Machine-learning estimates for real and hypothetical materials:

Calculations on η-carbide W4Co2C with ML-r2SCAN meta-GGA yield a bulk modulus of 330 GPa.
With ML-GGA-PBEsol, we obtain for MgZr2N3 in #139 a bulk modulus of 233 GPa.
Calculations on Cu2PdSn in #162 with ML-r2SCAN meta-GGA yield a bulk modulus of 138 GPa.
With ML-r2SCAN meta-GGA, we obtain for CuSe3O9 in #9 a bulk modulus of 24.8 GPa.